The following values are all machine-learning estimates of the named functional's results, rather than calculations or measurements. Some random noise has been added.

ML-r2SCAN puts the segregation energy per atom (most stable interface position minus a position inside the semiconductor) for one Be atom in place of a host Si atom at the junction of Hf5Ge3 and Si(001) (remark: an idealized interface) at -2.1 eV.
Result for one Ru atom in an interstitial position at the junction of Gd and Si(001) (remark: an idealized interface), ML-r2SCAN level, interface segregation energy: -2.6 eV.
The table lists the ML-HSE06 trap binding energy (last interstitial only, all species neutral, positive if trapped) for the defect in Ge (Fd-3m) made by adding interstitial vanadium to a cluster of two Al substituted next to a vacancy as 2.4 eV.
With ML-r2SCAN, the film-substrate work of separation (including relaxation, with the impurity remaining on the surface where it is more stable) for the In(101)/La-ended X1 oxyorthosilicate-type La2SiO5(010) junction incorporating B at 13.7 atoms per nm² (remark: not checked against measurements) is 0.56 J/m2.
For the 1NN complex of the N_O substitutional defect with one vanadium atom in place of a host Si atom in SiO2 (P3221), the binding energy (energy released when two neutral defects form a neutral pair) at the ML-HSE06 level of theory is 4.9 eV.
Within ML-HSE06, the defect binding energy (pair and separate parts all uncharged, positive means bound) for substitutional Hf on the Al site immediately neighbouring Cl on the N sublattice in AlN comes to 0.5 eV.
For a single Au interstitial located at the Si(001)/amorphous Tb2O3 boundary (remark: an idealized interface; a learned potential made the glass), the best-site segregation energy at the ML-r2SCAN level of theory is about -2.4 eV.
Based on ML-r2SCAN+rVV10, the work of adhesion (energy per area to part the interface into relaxed surfaces, leaving the impurity where the energy is lower) for Cr(110) bonded to VSi-ended V3Si(001) (A15 structure) with Mn at 0.42 monolayer coverage in between (remark: this method has passed no lab check, and failed one on pairs that react) is estimated at 4.8 J/m2.
As for substitutional Co on the Zr site and a single Zr interstitial on neighbouring sites in ZrO2, the defect binding energy (pair and separate parts all uncharged, positive means bound) with ML-HSE06 comes out at about 7.9 eV.
The ML-HSE06 prediction for the neutral-pair binding energy (positive when the pair is more stable than its separate neutral parts) of germanium with an extra N atom between lattice sites sitting right next to an interstitial Pt atom is about 1.9 eV.
In the case of Al(001) bonded to rock salt-type MgO(001) with 11.4 H atoms per square nanometre in between (remark: this method failed a lab check: a work of adhesion's change between two substrates), the relaxed adhesion energy (work per area to split the interface, minimized over which surface keeps the impurity) from ML-r2SCAN+rVV10 is about 0.6 J/m2.
At the ML-r2SCAN level, the segregation energy for an interstitial Pd atom at the interface between Al and Si(111) (remark: an idealized interface) is -2.80 eV.
Note on a layer of Ir(001) on a substrate of bixbyite-type Y2O3(110) with 13.9 O atoms per square nanometre sandwiched between them (remark: not checked against measurements): relaxed separation work with ML-r2SCAN is about 0.99 J/m².
Note that the ML-HSE06 defect-pair binding energy for the S-on-Ge substitution paired with the Au interstitial at nearest-neighbour distance in SiGe, ordered as zinc blende (the real alloy is random) (remark: all defects neutral) is about 1.6 eV.
Based on ML-HSE06, the neutral-state binding energy for a complex of an interstitial Pt atom and an interstitial Fe atom at nearest-neighbour separation in wurtzite ZnO is estimated at about 1.4 eV.
